Surrogate-model predictions for real and hypothetical materials

At the ML-r2SCAN meta-GGA level, Ta3Ru on amorphous SiO2 (remark: a learned potential made the glass) shows a rigid work of separation of 2.25 J/m2.
At the ML-r2SCAN meta-GGA level, the a-HfSiO₄–Fe₃Bi interface (remark: a learned potential made the glass) shows a rigid work of separation of 0.12 J/m2.